| formula | symmetry | system | functional | remark | result |
|---|---|---|---|---|---|
| LaLuO3 (100)/CuGaS2 (101) interface | - | - | ML-r²SCAN+rVV10 with HSE06 band edges | - | valence band offset of LaLuO3 with respect to CuGaS2 -2.08 eV |
| orthorhombic Ti12CrFeN8 | No. 63 | N vacancy (V_N) diffusion, path: the easiest | ML-r²SCAN on a learned potential's paths | - | migration barrier 3.43 eV |
| hexagonal hafnium | No. 191 | dilute-limit V incorporation | ML-DFT (r2SCAN) | - | ΔH_sol (elemental solute reference) 0.60 eV |
| 1T-TaS2–1L-GaSe interface | - | - | ML-r²SCAN+rVV10 with HSE06 band edges | this method failed a lab check | barrier height ΦBn 1.79 eV |